RbVO2(OH)2 [C2/c]; ML-r²SCAN+rVV10; predicted energy band gap: 3.71 eV